# Output of a DFT surrogate for possibly hypothetical materials

According to an ML model of a learned potential, amorphous Ge15Sb5As6Se74 has a density of 4.18 g/cm3.
According to an ML model of a learned potential, amorphous Sb26Ge14Se60 has a density of 4.79 g/cm3.
At the ML model of a learned potential level, amorphous Si47Al38Ta15 oxynitride with 21% N shows a density of 3.58 g/cm3.
At the ML model of a learned potential level, amorphous Al36Zn31Mg21Y12 oxide shows a density of 3.63 g/cm3.
At the ML model of a learned potential level, silicon strontium magnesium oxynitride glass (Sr/(Si+Sr+Mg) = 0.23, Mg/(Si+Sr+Mg) = 0.07, N/(N+O) = 0.14) shows a density of 3.00 g/cm3.
According to an ML model of a learned potential, silicon magnesium oxynitride glass (Mg/(Si+Mg) = 0.26, N/(N+O) = 0.19) has a density of 2.57 g/cm3.
According to an ML model of a learned potential, Se$_{0.58}$As$_{0.18}$Sb$_{0.13}$Te$_{0.11}$ glass has a density of 4.77 g/cm3.
According to an ML model of a learned potential, magnesium silicon strontium oxynitride glass (Si/(Mg+Si+Sr) = 0.32, Sr/(Mg+Si+Sr) = 0.12, N/(N+O) = 0.18) has a density of 3.11 g/cm3.
According to an ML model of a learned potential, Se$_{0.52}$Ge$_{0.43}$Sb$_{0.05}$ glass has a density of 4.69 g/cm3.
At the ML model of a learned potential level, Si$_{0.67}$Al$_{0.2}$Y$_{0.13}$O$_{1.84}$ glass shows a density of 2.66 g/cm3.
According to an ML model of a learned potential, amorphous Sb65Ge35 oxynitride with 39% N has a density of 4.83 g/cm3.
At the ML model of a learned potential level, Ge$_{0.43}$Se$_{0.42}$S$_{0.15}$ glass shows a density of 4.21 g/cm3.
According to an ML model of a learned potential, silicon aluminum scandium oxynitride glass (Al/(Si+Al+Sc) = 0.41, Sc/(Si+Al+Sc) = 0.04, N/(N+O) = 0.17) has a density of 2.66 g/cm3.
At the ML model of a learned potential level, Se$_{0.45}$Si$_{0.31}$Sm$_{0.24}$ glass shows a density of 4.50 g/cm3.
According to an ML model of a learned potential, amorphous Si65La24Mg11 oxide has a density of 3.41 g/cm3.
At the ML model of a learned potential level, S$_{0.54}$Ge$_{0.32}$Ga$_{0.14}$ glass shows a density of 3.47 g/cm3.
At the ML model of a learned potential level, S-Sb-Ga glass (30 at.% Sb and 10 at.% Ga, balance S) shows a density of 3.95 g/cm3.
According to an ML model of a learned potential, amorphous Ge31Si18Ga6Te45 has a density of 4.80 g/cm3.
According to an ML model of a learned potential, Si$_{0.66}$La$_{0.25}$Sr$_{0.09}$O$_{1.78}$ glass has a density of 3.56 g/cm3.
According to an ML model of a learned potential, Sb$_{0.37}$Te$_{0.31}$Se$_{0.2}$Al$_{0.09}$S$_{0.03}$ glass has a density of 5.40 g/cm3.
According to an ML model of a learned potential, silicon tantalum scandium oxynitride glass (Ta/(Si+Ta+Sc) = 0.21, Sc/(Si+Ta+Sc) = 0.09, N/(N+O) = 0.3) has a density of 3.87 g/cm3.
At the ML model of a learned potential level, As$_{0.49}$Se$_{0.42}$Si$_{0.09}$ glass shows a density of 4.00 g/cm3.
At the ML model of a learned potential level, Te$_{0.56}$Sb$_{0.21}$S$_{0.18}$Si$_{0.05}$ glass shows a density of 5.22 g/cm3.
At the ML model of a learned potential level, La$_{0.59}$Al$_{0.34}$Si$_{0.07}$O$_{1.54}$ glass shows a density of 5.05 g/cm3.